These calculated values have been blurred a little, so none is exact

polar orthorhombic HfO2, F on O's site next to Sr on Hf's site by approximate HSE06 -> thermodynamic charge transition level (-1/-3) from the valence band 5.8 eV